These notes report only estimates from a machine-learned model of what the named methods would give, not calculations or measurements. Some random noise has been added.

Turning to the interface between Ag(111) and rock salt-type VN(001) containing H at a coverage of 0.42 ML (remark: not checked against measurements), the surrogate r2SCAN relaxed work of separation (impurity left on the energetically preferred surface) amounts to 0.9 J/m².
For a system consisting of the Os(0001)-on-β-YF3-type YF3(001) interface carrying 9.2 atoms/nm² of C (remark: not checked against measurements), the surrogate r2SCAN impurity-modified work of separation is about 0.1 J/m².
The predicted relaxed separation work (lower of the values for leaving the impurity on the film or on the substrate) for anti-CdI2-type Ta2C(0001) coated with Al3Sc(111), with 1/4 ML of S at the boundary (remark: this method has passed no lab check, and failed one on pairs that react), using surrogate r2SCAN+rVV10, is 1.74 J/m².
What does surrogate r2SCAN+rVV10 give for the relaxed work of separation of an overlayer of Rh(111) on LiF(110) (rock salt structure) with B at a dose of 1.4e15 cm^-2 at the buried interface (remark: this method failed a lab check: a work of adhesion's change between two substrates)? about 0.6 J/m².
The relaxed separation work obtained with surrogate r2SCAN+rVV10 for the Pd(111)/rutile-type RuO2(100) interface after the addition of N at an areal density of 10.1 nm^-2 (remark: this method has passed no lab check, and failed one on pairs that react) is 0.8 J/m2.
Note that the surrogate r2SCAN work of adhesion (energy per area to part the interface into relaxed surfaces, leaving the impurity where the energy is lower) for Ag(111) deposited over H impurities at 5.6e14 cm⁻² on Pd2Si(11-21) (Fe2P structure) (remark: not checked against measurements) is 1.6 J/m².
The value we adopt for the surrogate r2SCAN work of separation after relaxation of the Ir(001)/TiO2(100) (rutile structure) interface with 4.9 N atoms per square nanometre (remark: not checked against measurements) is about 0.48 J/m².
Method: surrogate r2SCAN; property: relaxed interfacial work of separation; structure: Sb(0001) in contact with TaN-ended Ta2N(-12-11) (ε-Fe2N structure) across an interface containing 2.00 ML of F (remark: not checked against measurements); value: 0.03 J/m2.
For Os(0001) in contact with ZnO(10-10) (wurtzite structure) across an interface containing O at a coverage of 3/4 ML (remark: not checked against measurements), the work of separation expected from surrogate r2SCAN is 0.2 J/m2.
With surrogate r2SCAN, the film-substrate work of separation (including relaxation, with the impurity remaining on the surface where it is more stable) for BaO-ended BaTiO3(001) (cubic perovskite structure) coated with Mo(110), with Ti impurities at 3.2e14 cm⁻² at the boundary (remark: not checked against measurements) is 1.0 J/m2.
Property: work of adhesion (energy per area to part the interface into relaxed surfaces, leaving the impurity where the energy is lower); system: a film of In(101) on Hf-ended orthorhombic perovskite-type SrHfO3(101) with H at 1.36 monolayer coverage at the interface (remark: this method failed a lab check: a work of adhesion's change between two substrates); surrogate r2SCAN+rVV10 value: 0.4 J/m2.
We consider the Ru(0001)/zircon-type YVO4(100) interface with an amount of Si equivalent to 3/4 ML (remark: this method failed a lab check: a work of adhesion's change between two substrates), for which the surrogate r2SCAN+rVV10 work of adhesion (energy per area to part the interface into relaxed surfaces, leaving the impurity where the energy is lower) is 1.2 J/m².
For the interface between Nb(110) and LaScO3(010) (orthorhombic perovskite structure) containing an amount of F equivalent to 0.89 ML (remark: this method failed a lab check: a work of adhesion's change between two substrates), the relaxed adhesion energy (work per area to split the interface, minimized over which surface keeps the impurity) expected from surrogate r2SCAN+rVV10 is 1.24 J/m2.
Applied to RuAl(110) in contact with ζ-Fe2N-type Mo2C(111) across an interface containing H at 0.29 monolayer coverage (remark: this method has passed no lab check, and failed one on pairs that react), surrogate r2SCAN+rVV10 gives the work of separation after relaxation as 3.0 J/m2.
When Pd(111)/WO3(010) (monoclinic tungsten trioxide structure) with 5.4 B atoms per square nanometre between film and substrate (remark: this method failed a lab check: a work of adhesion's change between two substrates) is treated with surrogate r2SCAN+rVV10, the work of separation is 1.4 J/m².
With surrogate r2SCAN+rVV10, the relaxed work of separation for the Pd(001)-on-HfO2(-111) (baddeleyite structure) interface carrying 8.4e14 Mg atoms per square centimetre (remark: this method failed a lab check: a work of adhesion's change between two substrates) is about 1.6 J/m2.
